Surrogate-model predictions (not simulated directly)

With ML-r²SCAN+rVV10, we obtain for Cd1 Hg1 In1 Rb1 Te4 (space group Pc, no. 7) a rigidity modulus of 9.9 GPa.
Calculations on Ag3 Ba2 Mg3 Si3 Sr1 Te12 (space group P1, no. 1) with ML-HSE06 yield an estimated E_g of 1.14 eV.
With ML-r²SCAN+rVV10, we obtain for Cl6 Rb2 Th1 (space group P-3m1, no. 164) a formation energy per atom of -2.52 eV/atom.
With an ML model of a dielectric-dependent hybrid+SOC, we obtain for LaSc0.5Lu0.5O3/Ba0.5Pb0.5HfO3 on La0.5Y0.5LuO3(001) (remark: this method failed a lab check) an electron barrier from LaSc0.5Lu0.5O3 into Ba0.5Pb0.5HfO3 of -1.99 eV.
Calculations on a-Mo37La28H35 (at.%, density 2.379 g/cm³) with ML-r²SCAN+rVV10 (remark: a learned potential made the glass) yield a Young's modulus of 82 GPa.
With ML-GGA-PBEsol, we obtain for Nb7 Ru4 Y1 (space group R3m, no. 160) a rigidity modulus of 71 GPa.
Calculations on BaHf0.5Ti0.5O3/Ba0.5Pb0.5SnO3 on LaYO3(001) with an ML model of a dielectric-dependent hybrid+SOC (remark: this method failed a lab check) yield an electron barrier from BaHf0.5Ti0.5O3 into Ba0.5Pb0.5SnO3 of -1.25 eV.
With ML-r²SCAN+rVV10, we obtain for a-Y7Si6Se87 (at.%) (remark: a learned potential made the glass) a Young's modulus of 14.1 GPa.
With ML-r²SCAN+rVV10, we obtain for the PdTe2/monolayer WSSe (S side down) contact a W_ad (unrelaxed) of 0.28 J/m^2.
Calculations on the Al (110)/monolayer PtS2 contact with ML-r²SCAN+rVV10 yield a W_ad (unrelaxed) of 1.01 J/m^2.
Calculations on a-Al2O3–SrO (92.3 mol% Al2O3, 7.7 mol% SrO) with ML-r²SCAN+rVV10 (remark: a learned potential made the glass) yield a Young's modulus of 153 GPa.
Calculations on Se on As's site in FrLi2As (space group Pmmn) (in the growth that favours it most) with ML-r²SCAN with HSE06 band edges (remark: further charges may be stable) yield a defect formation energy E^f for a mid-gap Fermi level of 0.10 eV.
With ML-r²SCAN+rVV10, we obtain for TaTi8Te4Pd9 (space group R3m) a mean linear CTE at 300 K of 9.7 ppm/°C.
Calculations on a (12-32)-oriented surface of Be3 Mo1 N4 Zn1 (space group R3m, no. 160) with ML-r²SCAN yield an ionization energy of 3.80 eV.
With ML-HSE06+SOC, we obtain for the In0.125Al0.875As0.25Sb0.75/Ga0.3125In0.6875As interface (substrate: InP(001)) (remark: this method failed a lab check) an electron barrier from In0.125Al0.875As0.25Sb0.75 into In0.6875Ga0.3125As of -1.00 eV.
Calculations on amorphous Al56Si44 oxynitride with 17% N with ML-r²SCAN+rVV10 (remark: a learned potential made the glass) yield an E_form of -2.72 eV/atom.
Calculations on O-terminated diamond (110) covered by AuGa2 with ML-r²SCAN yield an interfacial energy σ of 0.03 J/m^2.
With ML-r²SCAN, we obtain for ZnTe (110) covered by Ni5Ga3 an interfacial energy σ of 1.19 J/m^2.
With ML-r²SCAN, we obtain for K4 Np3 O12 Si1 (space group C2/c, no. 15) a m_h of 27.5 m_0.
Calculations on C49-structured HfSi2 (101) with an Au (001) overlayer with ML-r²SCAN+rVV10 (remark: this method failed a lab check) yield an ideal work of separation (W_sep) of 2.74 J/m^2.
With ML-r²SCAN+D3, we obtain for a-Ge3Se47S50 (at.%) (remark: a learned potential made the glass) an E_form of 0.05 eV/atom.
With ML-r²SCAN, we obtain for Rb2 S1 Te2 V1 (space group P-1, no. 2) an electron band mass of 3.7 m_0.
With ML-G0W0 with spin-orbit coupling, we obtain for In1 N5 Zr3 (space group Cm, no. 8) an estimated E_g of 2.14 eV.
With ML-r²SCAN+rVV10, we obtain for Be2 Cl28 Mo1 Nb1 (space group P1, no. 1) a m_h of 14.0 m_0.